Estimated by a model fitted to DFT

ML-predicted DFT-HSE06 gives Mn_{i} migration in zircon-type hafnium silicate (space group I41/amd, No. 141) (net charge 0) a migration barrier of 0.56 eV.
ML-predicted DFT-HSE06 predicts that oxygen on the hafnium site adjacent to a lutetium-for-hafnium substitution in monoclinic hafnia (space group P21/c, No. 14) has an E_bind (Lu_{Hf}^- + O_{Hf}^2- ⇌ (Lu_{Hf}-O_{Hf})^3-, positive if bound) of 0.14 eV.